a-SiO2/a-HfO2 (oxide layer: 50% Ge + 50% Zr) was studied in ML-r2SCAN (remark: a learned potential made the glass; this method failed a lab check; the HfO2 is largely crystalline), where its threshold voltage shift equals -0.08 V.